Rough figures, taken from calculations and perturbed at random

monoclinic HfZrO4 (#7), Si_Hf-C_O pair, chemically ordered alloy | approximate HSE (remark: the host may rearrange around C_O–Si_Hf(+6); C_O–Si_Hf(+6) may not be converged) | (6+/4+) charge transition level above the VBM: 2.53 eV
monoclinic HfO2 (P21/c), interstitial N next to interstitial N | approximate HSE (remark: N_i–N_i(+6) may not be converged) | (6+/4+) charge transition level above the VBM: -0.16 eV
cubic GaAs, Li_i-Ga_As pair | approximate HSE | (1+/0) charge transition level above the VBM: 0.1 eV
β-Ga2O3, point defect C_O | approximate HSE (remark: C_O(+5) may not be converged) | (5+/4+) charge transition level above the VBM: 0.26 eV
zinc-blende CdTe (F-43m), Ga on Cd's site next to a vacancy of Te | approximate HSE | (3+/1+) charge transition level above the VBM: 0.49 eV
monoclinic ZrO2, point defect Cl_O | approximate HSE (remark: the host may rearrange around Cl_O(+3)) | (3+/1+) charge transition level above the VBM: 0.37 eV
wurtzite AlN, Zr_Al-Mg_Al pair | approximate HSE | (1+/0) charge transition level above the VBM: -0.19 eV
wurtzite GaN (#186), Be_i-As_N pair | approximate HSE (remark: the host may rearrange around As_N–Be_i(0)) | (2+/0) charge transition level above the VBM: 3.55 eV
alpha-Al2O3 (#167), Zn_Al-N_O pair | approximate HSE (remark: the host may rearrange around N_O–Zn_Al(+3)) | (3+/2+) charge transition level above the VBM: 0.88 eV
2H-WSe2 (#194), P_Se-Nb_W pair | approximate HSE | (1−/2−) charge transition level above the VBM: 0.41 eV
cubic CaF2 (#225), V_Ca-La_Ca pair | approximate HSE (remark: at or just beyond a band edge in HSE06) | (1−/2−) charge transition level above the VBM: 9.43 eV
monoclinic InGaZnO4 (#10), V_Ga-Hf_In pair, chemically ordered alloy | approximate HSE (remark: Hf_In–v_Ga(+2) can rearrange into a lower defect; the host may rearrange around Hf_In–v_Ga(+2); the host may rearrange around Hf_In–v_Ga(+1); Hf_In–v_Ga can rearrange into a lower defect) | (2+/1+) charge transition level above the VBM: 0.82 eV